All results below come from a machine-learned surrogate that estimates what the named method would give; none is a calculation or measurement. Some random noise has been added.

Density functional theory with ML-estimated HSE06 hybrid DFT puts the binding energy of the complex for neutral pair from neutral constituents (> 0 is attractive) for Ag on Zn's site next to H on O's site in wurtzite ZnO (P63mc) at about 1.7 eV.
For the zirconium–sulfur complex (Zrᵢ–Sᵢ) in θ-aluminium oxide (C2/m), the binding energy Eb (neutral pair from neutral constituents, isolated defects minus complex) at the ML-estimated HSE06 hybrid DFT level of theory is 5.9 eV.
The predicted binding energy (positive if they attract) (between neutral defects) for a Ca-for-Ge substitution complexed with interstitial Cl in quartz-type GeO2, using ML-estimated HSE06 hybrid DFT, is 3.3 eV.
If you need the binding energy of the complex (energy released on pairing) for neutral defects for the As_O-C_Sc associate in C-type scandia, ML-estimated HSE06 hybrid DFT gives about 4.4 eV.
Estimated pairing energy for neutral pair from neutral constituents (isolated defects minus complex) for Al on Ge's site next to interstitial O in rutile GeO2 (P42/mnm) (ML-estimated HSE06 hybrid DFT): 0.7 eV.
Question: For a complex of substitutional Nb on the Ti site and substitutional Ba on the Ti site in rutile (TiO₂), what is the pair binding energy for neutral defects (isolated defects minus complex) in ML-estimated HSE06 hybrid DFT? Answer: 3.2 eV.
Density functional theory with ML-estimated HSE06 hybrid DFT puts the E_b (isolated defects minus complex) for neutral defects for the complex formed by a Mg-for-Be substitution and an Y-for-Be substitution (Mg_Be–Y_Be) in bromellite (BeO) at 0.9 eV.
Using ML-estimated HSE06 hybrid DFT, we find that the pair binding energy (neutral defects, energy released on pairing) for a N–Ag defect pair (N$_\text{O}$–Ag$_\text{i}$) in rutile (TiO$_2$) is 2.5 eV.
For the E_bind (isolated defects minus complex) for neutral defects of La on Sn's site next to interstitial Cu in alpha-SnO (P4/nmm), ML-estimated HSE06 hybrid DFT yields 0.49 eV.
The binding energy E_b (energy cost of separating the pair) for neutral pair from neutral constituents for Ga on Zn's site next to interstitial Co in wurtzite ZnO (P63mc), according to ML-estimated HSE06 hybrid DFT, is 0.71 eV.
The predicted neutral binding energy (referenced to the two isolated neutral defects, positive if pairing is favoured) for the Ba_Mo substitutional defect paired with a single Mo adatom at nearest-neighbour distance in monolayer MoSe2, using ML-estimated HSE06 hybrid DFT, is 2.2 eV.
The ML-estimated HSE06 hybrid DFT functional places the binding energy for neutral defects (positive = bound) for the complex formed by a vanadium-on-Zr substitution and Li in an interstitial position in monoclinic O2Zr at 1.4 eV.
Turning to a vacancy of Te next to Se on Te's site in zinc-blende CdTe (F-43m), the ML-estimated HSE06 hybrid DFT Eb for neutral pair from neutral constituents (> 0 is attractive) amounts to 0.1 eV.
For a vacancy of Ti next to interstitial Na in anatase TiO2 (I41/amd), the binding energy (positive if they attract) (between neutral defects) at the ML-estimated HSE06 hybrid DFT level of theory is 4.86 eV.
The ML-estimated HSE06 hybrid DFT prediction for the pair binding energy (energy released on pairing) for neutral defects of niobium substituting for gallium neighboring a vacant gallium site (Nb_{Ga}–Va_{Ga}) in gallium antimonide (GaSb) is about 1.06 eV.
Our ML-estimated HSE06 hybrid DFT estimate of the complex binding energy for neutral defects (positive means attraction) for zinc-site aluminum paired with zinc-site gallium in zinc-blende ZnS is 1.0 eV.
ML-estimated HSE06 hybrid DFT predicts the binding energy (positive if they attract) (between neutral defects) for the Au–Li complex (Au_B–Li_i) in zinc-blende BAs to be 1.3 eV.
